Estimates, from a fitted model

For each compound: ML-estimated bulk modulus B [GPa]; ML-estimated characteristic Debye temperature [K]; ML-estimated room-temperature thermal conductivity [W/(m K)]; ML-estimated formation enthalpy [eV atom⁻¹]; ML-estimated Young's modulus [GPa]
ZnMoC2 (space group P6_3/mmc) 201 502 19.5 0.02 262
Ni0.279Cu0.651S 85 303 4.79 -0.32 73
Tl6SbAsO8 28.6 153 0.81 -1.13 30.7
Ru2Pt 297 437 78 0.01 412
Cs4Er5SnSb9 33.8 162 1.20 -0.81 44.0
CrNbAgC 170 369 11.8 -0.18 205
Te3PbO10 97 377 3.55 -1.11 148
LuFe3IrO8 185 428 4.27 -1.94 187
Ge3Bi2Pd (space group I4_132) 76 199 11.4 -0.14 71
ErRu4Sn12 101 258 5.3 -0.27 121
Rb0.8Cs0.2MnAs 26.7 202 2.98 -0.56 41.1
Zr6PtO2 165 327 10.2 -1.62 184
Cr2CoN 230 548 7.5 -0.33 297
MgSi2O5 172 791 5.7 -3.14 231
CdIn1.8Ga0.2S4 74 247 2.56 -0.80 65
P2Se7Sn 19.2 167 1.18 -0.22 27.0
Fe1.89Cu0.11O3 199 560 9.3 -1.67 197
La2Zr3B7 150 604 32.5 -0.80 289
Mg0.997Al1.998Fe0.002Zn0.003O4 200 879 14.8 -3.43 289
SrKGaN2 (space group C2/m) 72 369 3.49 -0.62 103
yttrium zirconate 167 582 2.21 -3.84 233
AlCrP3 106 528 5.6 -0.48 172
CaEr2Al2O7 187 602 2.99 -3.69 266
Ca2O3 (space group C2/m) 106 552 6.1 -2.68 140
Pt2Cr3P 197 333 2.77 -0.46 214
NiGeO3 (space group Pmma) 106 494 8.6 -1.69 153
CaNi2Pt3 161 305 36.5 -0.44 198
MoCoPd (space group Fm-3m) 237 402 26.2 -0.05 261
CrCuS4 80 372 2.60 -0.53 95
Ga2Te2S 38.5 222 1.76 -0.66 50
Al6Pt 112 413 29.6 -0.42 145
Ti2InO 144 354 10.2 -1.51 153